Estimates for ideal, clean interfaces

{"compound": "Im-3m Li(100) on Pm-3m YbIn(111)", "method": "ML-estimated r²SCAN+rVV10", "work per unit area to separate the interface into two free surfaces [J m⁻²]": 1.71}
{"compound": "AlF3(01-12)/SiO2(100) [P41212] interface", "method": "ML-estimated r²SCAN+rVV10", "work per unit area to separate the interface into two free surfaces [J m⁻²]": 1.93}
{"compound": "LiPb(11-20)/rhombohedral BaTiO3(11-20) interface", "method": "ML-estimated r²SCAN+rVV10", "remark": "this method failed a lab check: work of separation", "work per unit area to separate the interface into two free surfaces [J m⁻²]": 0.82}
{"compound": "Ni3Sn4(100)/AlTi4N3(0001) interface", "method": "ML-estimated r²SCAN+rVV10", "work per unit area to separate the interface into two free surfaces [J m⁻²]": 4.02}
{"compound": "CuPd(110)/Si3N4(10−10) (β-silicon nitride structure) interface", "method": "ML-estimated r²SCAN+rVV10", "remark": "this method failed its lab check", "reversible work per unit area to separate the interface into two free surfaces [J m⁻²]": 2.31}
{"compound": "LiPb(11-20)/MgNb2O6(010) interface", "method": "ML-estimated r²SCAN+rVV10", "remark": "this method failed a lab check: work of separation", "work per unit area to separate the interface into two free surfaces [J m⁻²]": 1.21}
{"compound": "Gd2BiO2(101)/Li2S(111) interface", "method": "ML-estimated r²SCAN+rVV10", "remark": "this method failed a lab check: work of separation", "work per unit area to separate the interface into two free surfaces [J m⁻²]": 0.79}
{"compound": "BaNbO3(100)/Cu2HgSiTe4(001) interface", "method": "ML-estimated r²SCAN+rVV10", "remark": "this method failed a lab check: work of separation", "work per unit area to separate the interface into two free surfaces [J m⁻²]": 1.04}
{"compound": "YNi2(100)/BaSnF6(01-12) interface", "method": "ML-estimated r²SCAN+rVV10", "remark": "this method failed a lab check: work of separation", "work per unit area to separate the interface into two free surfaces [J m⁻²]": 3.08}
{"compound": "Bi2Ru2O7(111)/Ir(111) interface", "method": "ML-estimated r²SCAN+rVV10", "work per unit area to separate the interface into two free surfaces [J m⁻²]": 2.44}
{"compound": "YNiBi(110)/Na2O(110) interface", "method": "ML-estimated r²SCAN+rVV10", "work per unit area to separate the interface into two free surfaces [J m⁻²]": 1.06}
{"compound": "Ir(100)/ZrNi3(0001) interface", "method": "ML-estimated r²SCAN+rVV10", "work per unit area to separate the interface into two free surfaces [J m⁻²]": 5.37}
{"compound": "BaPd(010)/Ca2PI(10-14) interface", "method": "ML-estimated r²SCAN+rVV10", "remark": "this method failed a lab check: work of separation", "work per unit area to separate the interface into two free surfaces [J m⁻²]": 0.7}
{"compound": "TiRu(100)/Ga2Se3(010) interface", "method": "ML-estimated r²SCAN+rVV10", "remark": "this method failed a lab check: work of separation", "work per unit area to separate the interface into two free surfaces [J m⁻²]": 2.45}
{"compound": "La(001)/CaCO3(10−14) (calcite structure) interface", "method": "ML-estimated r²SCAN+rVV10", "remark": "this method failed a lab check: a work of adhesion's change between two substrates", "reversible work per unit area to separate the interface into two free surfaces [J m⁻²]": 0.61}
{"compound": "NiSi(111)/V(110) interface", "method": "ML-estimated r²SCAN+rVV10", "work per unit area to separate the interface into two free surfaces [J m⁻²]": 5.06}
{"compound": "Fm-3m Ag(100) on Fm-3m ThN(100)", "method": "ML-estimated r²SCAN+rVV10", "work per unit area to separate the interface into two free surfaces [J m⁻²]": 1.83}
{"compound": "Co2MnGa(100)/hexagonal Co(0001) interface", "method": "ML-estimated r²SCAN+rVV10", "work per unit area to separate the interface into two free surfaces [J m⁻²]": 4.91}
{"compound": "V(110)/Hf2Si(001) interface", "method": "ML-estimated r²SCAN+rVV10", "work per unit area to separate the interface into two free surfaces [J m⁻²]": 4.13}
{"compound": "I4/m Nb4N5(100) on P4/mcc NbTe4(100)", "method": "ML-estimated r²SCAN+rVV10", "work per unit area to separate the interface into two free surfaces [J m⁻²]": 1.07}
{"compound": "Mg(0001) on VN(110) (rock salt structure)", "method": "ML-estimated r²SCAN+rVV10", "remark": "this method has passed no lab check, and failed one on pairs that react", "reversible work per unit area to separate the interface into two free surfaces [J m⁻²]": 2.43}
{"compound": "Tb(10-11)/Ta2C(0001) interface", "method": "ML-estimated r²SCAN+rVV10", "work per unit area to separate the interface into two free surfaces [J m⁻²]": 3.21}
{"compound": "Pmn21 AgCd2GaS4(100) on Cmc21 Ag2GeS3(110)", "method": "ML-estimated r²SCAN+rVV10", "work per unit area to separate the interface into two free surfaces [J m⁻²]": 1.02}
{"compound": "Pd3Sn(111)/Sr2Ta2O7(010) interface", "method": "ML-estimated r²SCAN+rVV10", "remark": "this method failed a lab check: work of separation", "work per unit area to separate the interface into two free surfaces [J m⁻²]": 0.63}